These calculated values have been blurred a little, so none is exact

| crystal | symmetry | system | theory | remark | result |
|---|---|---|---|---|---|
| wurtzite GaN | - | complex formed by an As dopant on a N site and a Be dopant on a Ga site (As_{N}–Be_{Ga}) | approximate HSE06 | As_N–Be_Ga can rearrange into a lower defect | association energy for (As_{N}-Be_{Ga})⁻ from As_{N}⁰ + Be_{Ga}⁻ (isolated defects minus complex) 0.49 eV |
| theta-Al2O3 | - | complex formed by a Mg dopant on an Al site and a missing O atom (Mg_{Al}–V_{O}) | approximate HSE06 | - | (+/−) transition level above the valence band 3.9 eV |
| monoclinic HfO2 | P21/c, No. 14 | complex formed by a Zr dopant on a Hf site and Li at an interstitial site (Zr_{Hf}–Li_{i}) | approximate HSE06 | some electrons of Zr_Hf–Li_i(0) may be the host's own | association energy for neutral defects (isolated defects minus complex) 0.07 eV |
| SiC | P63mc, No. 186 | interstitial Ga (Ga_{i}) diffusion, 4H, singly positive | approximate r²SCAN | - | migration barrier in the (0 0 1) plane 2.15 eV |
| diamond cubic Si | Fd-3m, No. 227 | complex formed by Bi on a lattice site and Ga on a lattice site (Bi_{Si}–Ga_{Si}) | approximate HSE06 | - | association energy for E_F at the CBM (isolated defects minus complex) 0.8 eV |
| hexagonal La2O3 | - | complex formed by a Hf dopant on a La site and a Zr dopant on a La site (Hf_{La}–Zr_{La}) | approximate HSE06 | - | association energy for (Hf_{La}-Zr_{La})⁰ from Hf_{La}⁺ + Zr_{La}⁻ (isolated defects minus complex) 0.88 eV |
| ZrO2 | P21/c | Ge migration by the vacancy mechanism, monoclinic, on Zr's site, paired with a vacancy of Zr, charge -4 | approximate HSE06 | - | migration barrier along [0 0 1] 2.82 eV |
| α-quartz SiO2 | P3221 | C on O's site next to Zr on Si's site | approximate HSE06 | C_O–Zr_Si(+4) has rearranged away from the named sites; C_O–Zr_Si(+4) may not be converged; the host may rearrange around C_O–Zr_Si(+4); a lower state of C_O–Zr_Si(+4) may be missing | association energy for (C_{O}-Zr_{Si})⁴⁺ from C_{O}²⁺ + Zr_{Si}⁰ + 2 h⁺ (isolated defects minus complex) 2.83 eV |
| β-Ga2O3 | C2/m, No. 12 | complex formed by a Zr dopant on a Ga site and a missing Ga atom (Zr_{Ga}–V_{Ga}) | approximate HSE06 | Zr_Ga–v_Ga can rearrange into a lower defect; v_Ga can rearrange into a lower defect | association energy for E_F at the CBM (isolated defects minus complex) 1.21 eV |
| GeO2 | P42/mnm, No. 136 | interstitial He (He_{i}) diffusion, rutile, net charge 0 | approximate HSE06 | - | migration barrier along [0 0 1] 0.97 eV |
| Cu | Fm-3m | Cr migration by the vacancy mechanism, fcc, on Cu's site, paired with a vacancy of Cu | approximate r²SCAN | - | 3D migration barrier 0.72 eV |
| MgO | Fm-3m, No. 225 | interstitial Au (Au_{i}) diffusion, rock-salt, singly positive | approximate r²SCAN | - | 3D migration barrier 0.72 eV |
| ZrHfO4 | Pc, No. 7 | complex formed by a Ga dopant on a Hf site and an Y dopant on a Zr site (Ga_{Hf}–Y_{Zr}), an ordered alloy | approximate HSE06 | - | association energy for neutral defects (isolated defects minus complex) 0.98 eV |
| zircon-type HfSiO4 | - | complex formed by an Al dopant on a Si site and a B dopant on a Si site (Al_{Si}–B_{Si}) | approximate HSE06 | Al_Si–B_Si can rearrange into a lower defect | association energy for (Al_{Si}-B_{Si})⁰ from Al_{Si}⁻ + B_{Si}⁺ (isolated defects minus complex) 0.14 eV |
| zinc-blende InP | - | complex formed by a Be dopant on an In site and an O dopant on a P site (Be_{In}–O_{P}) | approximate HSE06 | - | association energy for (Be_{In}-O_{P})²⁺ from Be_{In}⁻ + O_{P}⁺ + 2 h⁺ (isolated defects minus complex) 1.11 eV |
| wurtzite AlN | - | complex formed by a Ti dopant on an Al site and a Zn dopant on an Al site (Ti_{Al}–Zn_{Al}) | approximate HSE06 | - | association energy for E_F at the VBM (isolated defects minus complex) -0.11 eV |
| rhombohedral AlLaO3 | - | complex formed by a N dopant on an O site and H at an interstitial site (N_{O}–H_{i}) | approximate HSE06 | the host may rearrange around N_O–H_i(+2) | association energy for (N_{O}-H_{i})²⁺ from N_{O}⁺ + H_{i}⁺ (isolated defects minus complex) 0.48 eV |
| zinc-blende GaAs | - | complex formed by a C dopant on an As site and a N dopant on an As site (C_{As}–N_{As}) | approximate HSE06 | - | association energy for neutral defects (isolated defects minus complex) -0.05 eV |
| β-Si3N4 | P63/m, No. 176 | complex formed by a Mg dopant on a Si site and a missing N atom (Mg_{Si}–V_{N}) | approximate HSE06 | - | association energy for (Mg_{Si}-V_{N})³⁻ from Mg_{Si}²⁻ + V_{N}⁻ (isolated defects minus complex) -0.27 eV |
| anatase TiO2 | - | complex formed by a Mg dopant on a Ti site and an Y dopant on a Ti site (Mg_{Ti}–Y_{Ti}) | approximate HSE06 | - | (−/3−) transition level above the valence band 1.21 eV |
| bixbyite In2O3 | Ia-3 | Zr on In's site next to interstitial F | approximate HSE06 | F_i can rearrange into a lower defect | association energy for E_F at the CBM (isolated defects minus complex) 0.93 eV |